barium calcium gallium oxide (BaCa2GaO4) (Pbcm)
functional: ML-r²SCAN
vibrational contribution to the free energy at 200 K: 36.8 meV per atom

potassium samarium yttrium telluride (K18SmYTe12) (R-3)
functional: ML-r2SCAN+rVV10
remark: 4f levels left out
predicted hydrostatic deformation potential of the gap (dE_g/dlnV): -0.21 eV